Values estimated by a neural network for known or invented materials

ML-r²SCAN+rVV10 gives LiTlOsBr6 (P-31c) a valence-band separation E$_{v1}$ − E$_{v2}$ within the VBM spin channel of 0.063 eV.
ML-r²SCAN+rVV10 shifted to the HSE06 gap predicts that C20H13ClN2S (P-1) has a n(0) of 1.95.
ML-r²SCAN+rVV10 shifted to the HSE06 gap predicts that C$_{6}$H$_{8}$ClV (Ibam) has an ideal PCE at 0.5 μm absorber thickness (direct transitions only) of 1.7 %.
ML-r²SCAN+rVV10 gives BaAg2HfSe4 (I222) an elastic stiffness C12 of 32 GPa.
ML-r2SCAN gives PRhPt (Cmcm) a predicted band-gap energy (incl. SOC) of 0.00 eV.
ML-r2SCAN gives AgNiPO$_{4}$ (P2/c) a vibrational free energy at 298 K of 47 meV atom⁻¹.
ML-r2SCAN predicts that Ca2Zn2Ga2PRh (P1) has a plasma frequency along the direction where it is lowest of 2.65 eV.
ML-r²SCAN+rVV10 predicts that LaBi$_{5}$Se$_{8}$ (Pm) has an atomic volume of 29.3 A^3/atom.